Predictions of a model fitted to DFT for materials that may not exist:

Compound, Symmetry, Case, Theory, Ionization potential (IP) [eV]
Sc2Mo3O12, C2/c, (011) surface, ML-r²SCAN, 8.37
C14H12CoN4(010), C2/c, -, ML-r²SCAN, 4.70